Estimates, from a fitted model

compound | ML-estimated volume per atom [Å³]
WP₁.₉₂As₀.₀₈ | 14.68
LiPd₂F₅ | 12.35
Al3Zn2P3S6Cl16 | 26.4
LiRbTeO₄ | 16.08
P21/c K2Ga2S3 | 25.9
SrLaAgS₃ | 24.3
TbCuZn₂ | 17.82
NaAs(HO)₂ | 13.27
AlAuCl₄ | 27.4
Li₅FeS₄ | 16.76
Sm₂SO₆ | 12.58
HoNi2Ga2 | 16.12
P-1 H10Mg3N14O2 | 10.27
TiTe₇H₅Cl₅O | 23.5
BaNaInS₃ | 26.3
Ti0.9Te0.1 | 17.82